ML-r2SCAN+rVV10 predicts that Sr (111) deposited on Pd2Si (11−21) (remark: this method failed a lab check) has a work of adhesion (at most twice the metal's surface energy) of 0.86 J/m².
ML-r2SCAN+rVV10 predicts that Zn (0001) deposited on Mo2N (100) (remark: this method failed a lab check) has a work of adhesion (at most twice the metal's surface energy) of 1.12 J/m².
ML-r2SCAN+rVV10 predicts that Ce (001) deposited on CaO (001) (remark: this method failed a lab check) has a work of adhesion (at most twice the metal's surface energy) of 0.91 J/m².
ML-r2SCAN+rVV10 gives Cu(001) on SrO(001) (rock salt structure) (remark: this method failed a lab check) a work of adhesion (at most twice the metal's surface energy) of 0.91 J/m².
ML-r2SCAN+rVV10 gives V(110) on MoO2(100) (tugarinovite structure) (remark: this method failed a lab check) a work of adhesion (at most twice the metal's surface energy) of 3.72 J/m².
ML-r2SCAN+rVV10 gives Pb (001) deposited on Al-terminated Ti2AlC (0001) (remark: this method failed a lab check) a work of adhesion (at most twice the metal's surface energy) of 0.92 J/m².
ML-r2SCAN+rVV10 predicts that Hf (0001) deposited on Si-terminated Mo5Si3 (110) (remark: this method failed a lab check) has a work of adhesion (at most twice the metal's surface energy) of 4.02 J/m².
ML-r2SCAN+rVV10 predicts that Cu (001) deposited on SnO2 (101) (remark: this method failed a lab check) has a work of adhesion (at most twice the metal's surface energy) of 1.94 J/m².